non-crystalline Sn–In–Sb–Se (14 at.% Sn, 9 at.% In, 26 at.% Sb and 51 at.% Se) by ML-r²SCAN with HSE06's shift (remark: a learned potential made the glass; this method failed a lab check) -> predicted E_g (Tauc) 0.8 eV
non-crystalline HfSrMgOx (Hf:Sr:Mg = 51:40:9) by ML-r²SCAN with HSE06's shift (remark: a learned potential made the glass; this method failed a lab check) -> predicted E_g (Tauc) 5.4 eV
non-crystalline Ge–Si–Te–S (6 at.% Ge, 2 at.% Si, 48 at.% Te and 44 at.% S) by ML-r²SCAN with HSE06's shift (remark: a learned potential made the glass; this method failed a lab check) -> predicted E_g (Tauc) 0.8 eV
amorphous Si83La9Al8 oxide by ML-r²SCAN with HSE06's shift (remark: a learned potential made the glass; this method failed a lab check) -> predicted E_g (Tauc) 6.7 eV
non-crystalline YHfOx (Y:Hf = 56:44) by ML-r²SCAN with HSE06's shift (remark: a learned potential made the glass; this method failed a lab check) -> predicted E_g (Tauc) 5.5 eV
non-crystalline PbSiAlOx (Pb:Si:Al = 60:27:13) by ML-r²SCAN with HSE06's shift (remark: a learned potential made the glass; this method failed a lab check) -> predicted E_g (Tauc) 3.4 eV
amorphous Ta38Lu33Ba29 oxide by ML-r²SCAN with HSE06's shift (remark: a learned potential made the glass; this method failed a lab check) -> predicted E_g (Tauc) 5.1 eV
non-crystalline SiBiTeOx (Si:Bi:Te = 53:29:18) by ML-r²SCAN with HSE06's shift (remark: a learned potential made the glass; this method failed a lab check) -> predicted E_g (Tauc) 4.1 eV
amorphous Zn56Zr35Sr9 oxide by ML-r²SCAN with HSE06's shift (remark: a learned potential made the glass; this method failed a lab check) -> predicted E_g (Tauc) 4.1 eV
amorphous Ta71Si15Ge9Zr5 oxide by ML-r²SCAN with HSE06's shift (remark: a learned potential made the glass; this method failed a lab check) -> predicted E_g (Tauc) 4.8 eV
amorphous Y54Ta46 oxide by ML-r²SCAN with HSE06's shift (remark: a learned potential made the glass; this method failed a lab check) -> predicted E_g (Tauc) 5.0 eV
non-crystalline hafnium lead oxide (Pb/(Hf+Pb) = 0.08) by ML-r²SCAN with HSE06's shift (remark: a learned potential made the glass; this method failed a lab check) -> predicted E_g (Tauc) 4.7 eV
non-crystalline NbSiOx (Nb:Si = 57:43) by ML-r²SCAN with HSE06's shift (remark: a learned potential made the glass; this method failed a lab check) -> predicted E_g (Tauc) 4.5 eV
non-crystalline Ge–As–Se–S (34 at.% Ge, 29 at.% As, 23 at.% Se and 14 at.% S) by ML-r²SCAN with HSE06's shift (remark: a learned potential made the glass; this method failed a lab check) -> predicted E_g (Tauc) 1.0 eV
amorphous Cr95Mg5 oxide by ML-r²SCAN with HSE06's shift (remark: a learned potential made the glass; this method failed a lab check) -> predicted E_g (Tauc) 3.7 eV
non-crystalline Ge–Te–S (48 at.% Ge, 31 at.% Te and 21 at.% S) by ML-r²SCAN with HSE06's shift (remark: a learned potential made the glass; this method failed a lab check) -> predicted E_g (Tauc) 0.5 eV
non-crystalline LaZrTiGeOx (La:Zr:Ti:Ge = 33:29:25:13) by ML-r²SCAN with HSE06's shift (remark: a learned potential made the glass; this method failed a lab check) -> predicted E_g (Tauc) 4.6 eV
non-crystalline BMgSiOx (B:Mg:Si = 61:30:9) by ML-r²SCAN with HSE06's shift (remark: a learned potential made the glass; this method failed a lab check) -> predicted E_g (Tauc) 6.9 eV
non-crystalline SiSrBAlOx (Si:Sr:B:Al = 47:32:14:7) by ML-r²SCAN with HSE06's shift (remark: a learned potential made the glass; this method failed a lab check) -> predicted E_g (Tauc) 6.3 eV
amorphous Cu87Zr13 oxide by ML-r²SCAN with HSE06's shift (remark: a learned potential made the glass; this method failed a lab check) -> predicted E_g (Tauc) 3.4 eV
non-crystalline SiAlCaOx (Si:Al:Ca = 60:22:18) by ML-r²SCAN with HSE06's shift (remark: a learned potential made the glass; this method failed a lab check) -> predicted E_g (Tauc) 6.7 eV
amorphous Hf44Si42Zr14 oxide by ML-r²SCAN with HSE06's shift (remark: a learned potential made the glass; this method failed a lab check) -> predicted E_g (Tauc) 5.7 eV
non-crystalline boron germanium sodium oxide (Ge/(B+Ge+Na) = 0.15, Na/(B+Ge+Na) = 0.07) by ML-r²SCAN with HSE06's shift (remark: a learned potential made the glass; this method failed a lab check) -> predicted E_g (Tauc) 6.5 eV
non-crystalline Ga–Te–Se (15 at.% Ga, 53 at.% Te and 32 at.% Se) by ML-r²SCAN with HSE06's shift (remark: a learned potential made the glass; this method failed a lab check) -> predicted E_g (Tauc) 0.7 eV